Rough figures, taken from calculations and perturbed at random.

Approximate r2SCAN puts the segregation energy from bulk Ge for interstitial O at the Si$_{0.5}$Ge$_{0.5}$/Ge(001) interface (1.55×10¹⁴ cm⁻²) (remark: the alloy is an ordered stand-in) at -1.7 eV.
The binding energy of the complex for neutral defects (> 0 is attractive) obtained with approximate HSE06 for the $\mathrm{N_{O}}$–$\mathrm{Mg_{Ti}}$ center in anatase TiO$_2$ (I4$_1$/amd) is 2.40 eV.
The approximate HSE06 data give the 3D migration barrier for interstitial vanadium diffusion in In$_2$O$_3$ (Ia$\bar{3}$, bixbyite, net charge +5) as about 1.61 eV.
With approximate HSE06, the binding energy of the complex for Fermi level in the middle of the gap (> 0 is attractive) for Mg on Al's site next to a vacancy of N in wurtzite AlN (P63mc) is about 1.37 eV.
